Estimated by a model fitted to DFT

{"formula": "Pd(100)/PbBrF(001)", "xc": "ML-r2SCAN+rVV10", "remark": "this method failed a lab check: work of separation", "work of separation W_sep [J/m²]": 0.77}
{"formula": "Pm-3m Sr3SnO(100) on P63/mmc MoTe2(0001)", "xc": "ML-r2SCAN+rVV10", "remark": "this method failed a lab check: work of separation", "work of separation W_sep [J/m²]": 0.94}
{"formula": "Fe(110) on Sr-ended SrHfO3(010) (orthorhombic perovskite structure)", "xc": "ML-r2SCAN+rVV10", "remark": "this method failed a lab check: a work of adhesion's change between two substrates", "work of separation W_sep [J/m²]": 1.45}
{"formula": "YH2(111)/SrSi6N8(110)", "xc": "ML-r2SCAN+rVV10", "remark": "this method failed a lab check: work of separation", "work of separation W_sep [J/m²]": 2.22}
{"formula": "Fe(100)/CuInSe2(101)", "xc": "ML-r2SCAN+rVV10", "remark": "this method failed a lab check: work of separation", "work of separation W_sep [J/m²]": 1.84}
{"formula": "tetragonal YSi2(001)/RbHoS2(11-20)", "xc": "ML-r2SCAN+rVV10", "remark": "this method failed a lab check: work of separation", "work of separation W_sep [J/m²]": 0.68}
{"formula": "CuS(0001)/tetragonal ZrO2(101)", "xc": "ML-r2SCAN+rVV10", "remark": "this method failed a lab check: work of separation", "work of separation W_sep [J/m²]": 1.16}
{"formula": "V3B2(110)/Sc5Si3(10-10)", "xc": "ML-r2SCAN+rVV10", "work of separation W_sep [J/m²]": 4.69}
{"formula": "Fd-3m YPt2(110) on Fm-3m Au(100)", "xc": "ML-r2SCAN+rVV10", "work of separation W_sep [J/m²]": 2.8}
{"formula": "Na2Te(111)/PbSe(110)", "xc": "ML-r2SCAN+rVV10", "work of separation W_sep [J/m²]": 0.4}
{"formula": "Ta2C(01-11)/IrSi(010)", "xc": "ML-r2SCAN+rVV10", "work of separation W_sep [J/m²]": 3.8}
{"formula": "C-terminated WC(0001) (tungsten carbide type) covered by Ag(001)", "xc": "ML-r2SCAN+rVV10", "remark": "this method has passed no lab check, and failed one on pairs that react", "work of separation W_sep [J/m²]": 2.57}
{"formula": "Rb2PtS2(001)/Mg2Sn(110)", "xc": "ML-r2SCAN+rVV10", "work of separation W_sep [J/m²]": 0.25}
{"formula": "Ir3Si(001)/LiPb(10-11)", "xc": "ML-r2SCAN+rVV10", "work of separation W_sep [J/m²]": 2.79}
{"formula": "ZnSnP2(100)/Ag2ZnSnS4(001)", "xc": "ML-r2SCAN+rVV10", "work of separation W_sep [J/m²]": 0.53}
{"formula": "LaSn3(100)/Ta2GaC(0001)", "xc": "ML-r2SCAN+rVV10", "work of separation W_sep [J/m²]": 3.3}
{"formula": "tetragonal YSi2(101)/NbPd3(001)", "xc": "ML-r2SCAN+rVV10", "work of separation W_sep [J/m²]": 3.75}
{"formula": "Pm-3m NbIr3(100) on P6/mmm HfB2(11-20)", "xc": "ML-r2SCAN+rVV10", "work of separation W_sep [J/m²]": 5.11}
{"formula": "F-43m AlAs(110) on Fdd2 Au2O3(110)", "xc": "ML-r2SCAN+rVV10", "work of separation W_sep [J/m²]": 3.8}
{"formula": "IrO2(100)/Hf3Te2(001)", "xc": "ML-r2SCAN+rVV10", "work of separation W_sep [J/m²]": 0.55}
{"formula": "AuZn(100)/VTc(111)", "xc": "ML-r2SCAN+rVV10", "work of separation W_sep [J/m²]": 3.95}
{"formula": "P21212 Pd7Se4(100) on Pnma NiSi(001)", "xc": "ML-r2SCAN+rVV10", "work of separation W_sep [J/m²]": 3.09}
{"formula": "FeAl6(001)/YCo5(10-10)", "xc": "ML-r2SCAN+rVV10", "work of separation W_sep [J/m²]": 4.44}
{"formula": "TaB(111)/CaGeN2(100)", "xc": "ML-r2SCAN+rVV10", "remark": "this method failed a lab check: work of separation", "work of separation W_sep [J/m²]": 3.57}